Machine-learning estimates, not calculations

| compound | symmetry | case | method | result |
|---|---|---|---|---|
| silicon | - | F at an interstitial site paired with the Co interstitial at nearest-neighbour distance | ML-estimated HSE06 | binding energy (positive if they attract) (Co_i(+1) + F_i(-1) → Co_i–F_i(0)) 0.95 eV |
| wurtzite BeO | - | Cr interstitial and one F atom in an interstitial position side by side | estimated HSE06 | pair binding energy at total charge -1 0.77 eV |
| bulk 2H-WSe2 | - | Si on Se's site next to interstitial Mn | surrogate HSE06 | binding energy evaluated at the conduction band's bottom 1.33 eV |
| diamond (C) | - | complex of aluminum at a carbon site and chlorine at a carbon site | estimated HSE06 | neutral binding energy 5.12 eV |
| InGaZnO4 | P2/m | Ge_Ga-Si_Ga complex, an ordered alloy | ML-predicted HSE06 | binding energy evaluated at mid-gap -0.3 eV |
| rutile GeO2 | - | Ga on Ge's site next to interstitial Na | ML-predicted HSE06 | binding energy, neutral complex from neutral partners 4.04 eV |
| rhombohedral LaAlO3 | - | nearest-neighbor pair of yttrium on the aluminum site and silicon substituting for oxygen | surrogate HSE06 | E_B (neutral) 0.41 eV |
| β-Ga2O3 | - | Ge_Ga-Te_O complex | surrogate HSE06 | association energy for Ge_Ga(+1) + Te_O(+2) → Ge_Ga–Te_O(+3) -0.86 eV |
| rutile TiO2 | P42/mnm | Mo_Ti substitution next to a missing Ti atom | ML-HSE06 | binding energy at E_F = the host's own trapped hole's level 0.21 eV |
| baddeleyite (ZrO2) | - | Li_Zr-Te_O pair | ML-predicted HSE06 | complex binding energy with E_F at the conduction band's bottom 1.32 eV |
| bulk hexagonal BN | - | germanium replacing a boron atom paired with nitrogen in place of one boron atom | ML-predicted HSE06 | binding energy of the -2 complex 0.8 eV |
| β-Si3N4 | - | Sn on the Si sublattice paired with a single Si atom replacing N at nearest-neighbour distance | ML-predicted HSE06 | pair binding energy (Si_N(-1) + Sn_Si(-2) → Si_N–Sn_Si(-3)) 0.51 eV |
| α-SnO | P4/nmm | nearest-neighbor pair of a H interstitial and P on the O site | estimated HSE06 | pair binding energy (P_O(-1) + H_i(+1) → P_O–H_i(0)) 0.61 eV |
| wurtzite GaN | - | interstitial F next to interstitial Li | ML-estimated HSE06 | binding energy (positive if they attract) (Fermi level at mid-gap) 0.91 eV |
| tetragonal rutile SnO2 | - | Li_Sn substitutional defect directly beside a single Fe atom replacing Sn | surrogate HSE06 | binding energy of the complex formed via Fe_Sn(0) + Li_Sn(-3) → Fe_Sn–Li_Sn(-3) 0.24 eV |
| α-Al2O3 | - | first-neighbour pair formed by one Cl atom in an interstitial position and an interstitial N atom | ML-HSE06 | binding energy with pair and constituents neutral 1.53 eV |
| 3C-SiC | F-43m | Se substituting for C with the N-on-Si substitution as its nearest neighbour | surrogate HSE06 | pair binding energy for a Fermi level at the conduction band's bottom 1.9 eV |
| SiGe, ordered as zinc blende (the real alloy is random) | - | oxygen in place of one silicon atom next to a Sc_Si substitution | ML-estimated HSE06 | binding energy evaluated at mid-gap 0.72 eV |
| zinc-blende ZnS | F-43m | Mo on Zn's site next to interstitial H | ML-predicted HSE06 | pair binding energy for a Fermi level at the valence band's top -0.89 eV |
| alpha-Ge | - | B_Ge-Mg_Ge pair | surrogate HSE06 | charge-conserving binding energy for B_Ge(-1) + Mg_Ge(-2) → B_Ge–Mg_Ge(-3) -0.39 eV |
| 2H-WS2 | P63/mmc | Fe interstitial paired with an extra, interstitial Li atom | surrogate HSE06 | binding energy evaluated at mid-gap -0.35 eV |
| ZrSiO4 | I41/amd | Mn occupying one Zr site and Re substituting for Si side by side | surrogate HSE06 | binding energy when E_F lies at mid-gap 1.24 eV |
| cubic Y2O3 | - | P_Y-Li_i complex | ML-predicted HSE06 | association energy for P_Y(+2) + Li_i(+1) → P_Y–Li_i(+3) 0.16 eV |
| α-quartz SiO2 | - | complex of the H_i defect and a vacant O site at nearest-neighbour separation | estimated HSE06 | binding energy (positive if they attract) (between neutral defects) 1.08 eV |
| zinc-blende GaAs | - | Cu interstitial next to Sc substituting for Ga | ML-estimated HSE06 | binding energy for all-neutral constituents 0.19 eV |
| baddeleyite-type HfO2 | - | Be_i-Cr_i pair | surrogate HSE06 | binding energy (positive if they attract) (between neutral defects) 0.74 eV |
| bulk 2H-MoS2 | - | vacancy of S next to interstitial Li | surrogate HSE06 | binding energy at E_F = the conduction band's bottom 1.3 eV |
| bixbyite In2O3 | - | nearest-neighbor pair of a tungsten atom occupying an indium site and antimony in place of one indium atom | surrogate HSE06 | binding energy at E_F = the conduction band's bottom -0.86 eV |
| hexagonal La2O3 | - | substitutional Nb on the La site immediately neighbouring the C_O substitutional defect | surrogate HSE06 | binding energy for all-neutral constituents 2.92 eV |
| rock-salt MgO | - | Na_Mg-Te_O complex | estimated HSE06 | neutral binding energy 2.12 eV |
| HfZrO4 | Pc | C in place of one O atom next to S at an O site, an ordered alloy | surrogate HSE06 | fixed-charge binding energy for C_O(+6) + S_O(0) → C_O–S_O(+6) 1.32 eV |
| CaF2 | Fm-3m | Sc substituting for Ca and substitutional As on the F site on neighbouring sites | estimated HSE06 | binding energy when E_F lies at mid-gap 1.32 eV |